Approximate values from a learned model for known or invented materials

Ba3SrZn2W2O12 (space group R3m), Ca on Sr's site by ML-r2SCAN with HSE06 band edges (remark: further charges may be stable) → transition level above valence band (+1/0) 0.7 eV
Ge₄Mo₄B₉P₈N₉ (space group P3m1, #156), neutral vacancy on the N sublattice, N-rich limit by ML-DFT (r2SCAN) → defect formation energy 6.6 eV